Surrogate-model predictions

{"formula": "4H-carborundum", "case": "Al–Mg defect pair (Al_{C}–Mg_{Si})", "xc": "surrogate DFT-HSE06", "complex binding energy for Al_{C}^+ + Mg_{Si}^- -> (Al_{C}-Mg_{Si})^0 (positive = bound) [eV]": 2.21}
{"formula": "bixbyite diindium trioxide", "sg": "#206", "case": "Al–S defect pair (Al_{In}–S_{O})", "xc": "ML-estimated DFT-HSE06", "remark": "shallow levels aren't counted", "charge-state transition level (2+/4+) referenced to the VBM [eV]": 1.01}
{"formula": "zinc-blende gallium monophosphide", "sg": "#216", "case": "Na–Y defect pair (Na_{Ga}–Y_{Ga})", "xc": "estimated DFT-HSE06", "remark": "shallow levels aren't counted", "charge-state transition level (−/0) referenced to the VBM [eV]": 0.31}
{"formula": "anatase (titanium(IV) oxide)", "case": "Ge–Sc defect pair (Ge_{Ti}–Sc_{Ti})", "xc": "ML-DFT-HSE06", "remark": "shallow levels aren't counted", "charge-state transition level (−/0) referenced to the VBM [eV]": 0.89}